Estimates for ideal, clean interfaces

R-3m LiCoO2(10-14) on C2/m Al2O3(100) / ML-r2SCAN+rVV10 / interfacial work of separation 2.54 J m-2
Fd-3m Fe3O4(100) on Pm-3m Pd3Sn(110) / ML-r2SCAN+rVV10 / interfacial work of separation 1.73 J m-2
R3m NiS(11-20) on P42/mnm TaO2(101) / ML-r2SCAN+rVV10 / interfacial work of separation 1.64 J m-2
Cmc21 WP2(021) on I4/m Hf5Te4(110) / ML-r2SCAN+rVV10 / interfacial work of separation 1.3 J m-2
iron monoboride (110) grown on copper diselenide (101) / ML-r2SCAN+rVV10 / interfacial work of separation 1.94 J m-2
Fm-3m MgS(100) on Pnma SrSnO3(101) / ML-r2SCAN+rVV10 / interfacial work of separation 0.96 J m-2
SrNbO3(101) grown on rubidium fluoride (100) / ML-r2SCAN+rVV10 (remark: this method failed a lab check: work of separation) / interfacial work of separation 1.61 J m-2
hexagonal lanthanum(0001) grown on dicalcium stannide (100) / ML-r2SCAN+rVV10 (remark: this method failed a lab check: work of separation) / interfacial work of separation 1.2 J m-2
yttrium sesquicarbide (110) grown on orthorhombic strontium zirconate (001) / ML-r2SCAN+rVV10 (remark: this method failed a lab check: work of separation) / interfacial work of separation 1.83 J m-2
hafnium(0001) grown on NaMgAs(101) / ML-r2SCAN+rVV10 (remark: this method failed a lab check: work of separation) / interfacial work of separation 1.29 J m-2
sodium(100) grown on silver aluminate (10-10) / ML-r2SCAN+rVV10 (remark: this method failed a lab check: work of separation) / interfacial work of separation 1.07 J m-2
ditantalum boride (001) grown on bismuth diselenide (100) / ML-r2SCAN+rVV10 (remark: this method failed a lab check: work of separation) / interfacial work of separation 3.28 J m-2